Surrogate-model predictions

ML-predicted r²SCAN+rVV10 run on orthorhombic strontium zirconate (010) covered by diplatinum silicide (100) (remark: this method failed a lab check: work of separation) finished: work of separation = 1.3 J/m²
ML-predicted r²SCAN+rVV10 run on MnGa(001) covered by iron platinum (001) finished: work of separation = 5.6 J/m²
ML-predicted r²SCAN+rVV10 run on P6222 NbGe2(0001) on Pm-3m Ni3Ge(100) finished: work of separation = 4.8 J/m²
ML-predicted r²SCAN+rVV10 run on Al-ended aluminum diboride (0001)/niobium(110) interface (remark: this method has passed no lab check, and failed one on pairs that react) finished: work of separation = 4.1 J/m²
ML-predicted r²SCAN+rVV10 run on Cr5B3(101) covered by ZrPtGe(100) finished: work of separation = 4.4 J/m²
ML-predicted r²SCAN+rVV10 run on titanium monosilicide (110) covered by scandium monosilicide (010) finished: work of separation = 2.1 J/m²
ML-predicted r²SCAN+rVV10 run on Nb3Te(111) covered by arsenic(0001) finished: work of separation = 2.7 J/m²
ML-predicted r²SCAN+rVV10 run on nickel monoaluminide (110) covered by indium bismuthide (102) finished: work of separation = 1.4 J/m²
ML-predicted r²SCAN+rVV10 run on yttrium phosphate (100) covered by chromium dioxide (100) (remark: this method failed a lab check: work of separation) finished: work of separation = 1 J/m²
ML-predicted r²SCAN+rVV10 run on Hf2Ge(211) covered by TiAlN2(001) [rock salt (100)] finished: work of separation = 2.6 J/m²
ML-predicted r²SCAN+rVV10 run on Ti2GaN(0001) covered by Ti2AlC(0001) finished: work of separation = 5 J/m²
ML-predicted r²SCAN+rVV10 run on iron platinum (101) covered by Ti2GaC(0001) finished: work of separation = 4.8 J/m²
ML-predicted r²SCAN+rVV10 run on palladium silicide (11-21) covered by nickel diantimonide (010) finished: work of separation = 1.5 J/m²
ML-predicted r²SCAN+rVV10 run on MgAl2Se4(0001) covered by lanthanum bismuthide (100) (remark: this method failed a lab check: work of separation) finished: work of separation = 0.3 J/m²
ML-predicted r²SCAN+rVV10 run on tetragonal molybdenum dioxide (001) covered by thorium monotelluride (110) finished: work of separation = 2.3 J/m²
ML-predicted r²SCAN+rVV10 run on Ba2HfS4(001) covered by tetragonal molybdenum dioxide (001) (remark: this method failed a lab check: work of separation) finished: work of separation = 1.3 J/m²